Estimates, from a fitted model

# ML-estimated energy gap [eV]; ML-estimated bulk modulus [GPa]; ML-estimated temperature of fusion [kelvin]
Zn0.03Hg0.97O 2.18, 48, 840
Rb0.9Sn0.1In0.8Se2 2.24, 19, 1000
FeGe3Li2Se8 1.68, 30, 910
ZnCu2Ge0.64Sn0.36S4 [I-4] 1.87, 79, 1300
Cs0.65Rb0.35SnI3 1.37, 13, 670
Ba3CeMo2Se9 0.87, 43, 1500
Al6LiSi 1.13, 67, 960
Ca3F3Sb 2.61, 55, 1600
LaSeI 2.93, 35, 1500
Al6GeSe14Sr2Tl2 2.61, 30, 1200
RbBiTe 0.19, 20, 880
AgLuSe3Sr 2.16, 52, 1500
MgTi1.9V0.1O5 2.62, 160, 1900
CsPS6 2.88, 12, 670
F2Li 3.22, 34, 520
ErPdSb 0.22, 100, 1800
CsGe0.7Mn0.3I3 1.89, 15, 780
Gd3O14PtV3 2.51, 120, 1700
AsRbS6 2.42, 13, 640
BaBi2Se9Ta2 0.87, 38, 1300
Fe2GeSe4 0.58, 41, 1100
EuSn0.98Ge0.02Se4Cu2 1.57, 46, 1100
BaCoO1.875S0.625 1.30, 73, 1600
La0.9Tb0.1Cl3 6.73, 38, 1100